Surrogate-model predictions

Q: What does surrogate HSE give for the complex formed by C replacing Ga and Ca replacing Ga (CGa–CaGa) in wurtzite gallium(III) nitride (remark: shallow levels aren't counted)?
A: The transition level above valence band (+1/0) is 0.83 eV.

Task: estimate the ML-predicted HSE result for the complex formed by C replacing Hf and Mn at an interstitial site (C(Hf)–Mnᵢ) in m-hafnium dioxide (remark: shallow levels aren't counted).
Answer: transition level above valence band (+1/0) 3.46 eV